Surrogate-model predictions

With estimated HSE06, we obtain for the Cᵢ–Cuᵢ complex in alpha-quartz SiO₂ in P3₂21 (remark: shallow levels aren't counted) an E(+2/+1) - E_VBM of 1.9 eV.
With surrogate HSE06, we obtain for O on Si's site next to P on Si's site in diamond cubic Si in Fd-3m (remark: shallow levels aren't counted) an E(+1/0) - E_VBM of 0.73 eV.
With estimated HSE06, we obtain for the Li_C–Sc_Si complex in 4H-SiC in P6₃mc a binding energy (positive = bound) for Li_C′ + Sc_Si′ -> (Li_C-Sc_Si)′′ of 0.55 eV.
With surrogate r2SCAN, we obtain for migration of the tantalum interstitial in monoclinic ZrO₂ in P2₁/c (1+ charge state) a migration barrier of 2.66 eV.
With ML-predicted r2SCAN, we obtain for Lu migration by the interstitial mechanism in La2O3 in P-3m1 (hexagonal, charge +3) a migration barrier of 1.59 eV.
Calculations on the Fe_Al–W_Al complex in wurtzite AlN in P6₃mc with ML-predicted HSE06 yield a binding energy (positive = bound) for Fe_Al× + W_Al•• -> (Fe_Al-W_Al)•• of 0.26 eV.
Calculations on migration of the carbon interstitial in θ-Al₂O₃ in C2/m (neutral charge state) with ML-estimated HSE06 yield a migration barrier of 1.69 eV.